Surrogate-model predictions

Task: estimate the ML-r2SCAN+rVV10 result for cubic HfRu(100) on fluorite-type NiSi2(110).
Answer: work of separation (WoS) 4.28 J m⁻²

Q: What does ML-r2SCAN+rVV10 give for B2 HoMg(100) on B27-TiB(101)?
A: The work of separation (WoS) is 3.32 J m⁻².